Machine-learning estimates, not calculations

We ran estimated r2SCAN+rVV10 on monoclinic Pd7Se2(001) deposited on tetragonal ZnGa2Se4(100) (remark: this method failed a lab check: work of separation) and found that its work of interfacial separation is 1.18 J/m^2.

When orthorhombic ScGe(111) deposited on hexagonal ScB2(10-11) is calculated with estimated r2SCAN+rVV10, the work of interfacial separation is 2.68 J/m^2.

When P63/mcm Zr5Al3C(10-10) on Pm-3m SrHg(100) is calculated with estimated r2SCAN+rVV10, the work of interfacial separation is 2.21 J/m^2.

When body-centered tetragonal In(001) deposited on tetragonal Nb5Te4(110) is calculated with estimated r2SCAN+rVV10, the work of interfacial separation is 0.71 J/m^2.

We ran estimated r2SCAN+rVV10 on F-43m ZnS(100) on P-4m2 Ga2AsP(001) [zincblende (100)] and found that its work of interfacial separation is 1.19 J/m^2.

When rock-salt NdSb(100) deposited on orthorhombic PbCl2(001) is calculated with estimated r2SCAN+rVV10 (remark: this method failed a lab check: work of separation), the work of interfacial separation is 0.42 J/m^2.

We ran estimated r2SCAN+rVV10 on hexagonal WC(10-11) deposited on orthorhombic NiSi(011) and found that its work of interfacial separation is 3.73 J/m^2.

When I41md NbP(103) on Pm-3m Sr3SnO(100) is calculated with estimated r2SCAN+rVV10, the work of interfacial separation is 1.7 J/m^2.

When bcc Na(110) deposited on trigonal Ge2Sb2Te5(0001) is calculated with estimated r2SCAN+rVV10 (remark: this method failed a lab check: work of separation), the work of interfacial separation is 0.87 J/m^2.

When Sc(0001) on LaScO3(010) (orthorhombic perovskite structure) is calculated with estimated r2SCAN+rVV10 (remark: this method failed a lab check: a work of adhesion's change between two substrates), the work of separation (WoS) is 2.14 J/m^2.

When SnSe(010) [Cmcm] deposited on rock-salt KI(110) is calculated with estimated r2SCAN+rVV10, the work of interfacial separation is 0.26 J/m^2.

When hexagonal GaN(11-20) deposited on orthorhombic Sr2Si(001) is calculated with estimated r2SCAN+rVV10, the work of interfacial separation is 1.2 J/m^2.

When bcc Na(110) deposited on hexagonal WC(10-10) is calculated with estimated r2SCAN+rVV10, the work of interfacial separation is 1.74 J/m^2.

We ran estimated r2SCAN+rVV10 on Au(111) on Ca-ended CaTiO3(010) (orthorhombic perovskite structure) (remark: this method failed a lab check: a work of adhesion's change between two substrates) and found that its work of separation (WoS) is 0.89 J/m^2.

When WC-type MoP(0001) deposited on tetragonal ZrO2(101) is calculated with estimated r2SCAN+rVV10 (remark: this method failed a lab check: work of separation), the work of interfacial separation is 2.01 J/m^2.

We ran estimated r2SCAN+rVV10 on cubic BaO(100) deposited on tetragonal LaOBr(001) and found that its work of interfacial separation is 0.34 J/m^2.